Estimates, from a fitted model

ML-estimated elastic stiffness c_44 [Y2Pt2O7] = 108 GPa
Nominal ML-estimated elastic stiffness c_44 of AlCu2V: 118 GPa